# Predictions of a model fitted to DFT for real and hypothetical materials (not calculations)

BiS5 (Cmcm) was studied in ML-r2SCAN+rVV10, where its interband ε2 (1.25 eV) equals 4.79.

Pb5Nb (F-43m, No. 216) was studied in ML-r²SCAN, where its interband ε2 (1.25 eV) equals 44.4.

NbV2Ag2Se4 (P4/mmm) was studied in ML-r2SCAN+rVV10, where its interband ε2 (1.25 eV) equals 11.4.

Within ML-r²SCAN, Sn3Cu4In2Ge (P-4m2, No. 115) is found to have an interband ε2 (1.25 eV) of 33.9.

ScGaIr2 (P4/mmm) was studied in ML-r²SCAN, where its interband ε2 (1.25 eV) equals 28.9.

Au2Zn2Pt (Cmmm, No. 65) was studied in ML-r²SCAN, where its interband ε2 (1.25 eV) equals 19.2.

Ru5NbV6 (Immm, No. 71) was studied in ML-r²SCAN, where its interband ε2 (1.25 eV) equals 40.3.

Au21Pd32Sn8Ni3 (Immm, No. 71) was studied in ML-r²SCAN, where its interband ε2 (1.25 eV) equals 33.4.